# Approximate values from a learned model (not calculations)

Pt6Al [R-3m] / ML-r2SCAN, quasi-harmonic to first order / αV/3 at 300 K (r2SCAN) 9.5 ppm/°C
GaN (10-10)/TaGe2 interface / ML-DFT (r2SCAN) / energy per unit interface area 1.70 J/m2
Y2Hf3Sn3 [P63/mcm], (0001) surface / ML-DFT (r2SCAN) / surface energy σ 1.31 J/m2
Ti3InC2 MAX phase, vacancy-mediated In self-diffusion, path: the easiest / ML-r2SCAN on a learned potential's paths / activation energy for migration 0.77 eV
monolayer GaSe on Ru(10-11) / ML-r2SCAN+rVV10 / energy per unit area to separate the interface into unrelaxed slabs 1.23 J/m2
melt-quenched amorphous Lu2O3-Al2O3-SiO2 (16.5 mol% SiO2 and 13.8 mol% Al2O3, balance Lu2O3) / ML-r2SCAN+rVV10 (remark: a learned potential made the glass) / energy of formation from the elements -3.59 eV atom⁻¹
amorphous Si88Ti7Y5 oxynitride with 24% N / ML-DFT (r2SCAN) (remark: a learned potential made the glass) / form. energy -2.44 eV atom⁻¹
Ni9Ga2S2 [I-4m2], (103) surface / ML-DFT (r2SCAN) / r²SCAN adsorption energy of H2O -0.60 eV
ordered ZnSiSb0.5As1.5 [C2], As vacancy / ML-r2SCAN with HSE06 band edges (remark: further charges may be stable) / (+/0) defect level above the top of the valence band 0.40 eV
film of Sb (0001) on BeO (11−20) / ML-r2SCAN+rVV10 (remark: this method failed a lab check) / reversible work per unit area to separate the interface into two free surfaces 0.24 J/m2
Li3Zr2P5S18 [Cc] / ML-r2SCAN+rVV10 / me* 4.2 m_e
Si3Bi2O9 [P-3m1], O vacancy / ML-r2SCAN with HSE06 band edges (remark: further charges may be stable) / (+/0) defect level above the top of the valence band 2.51 eV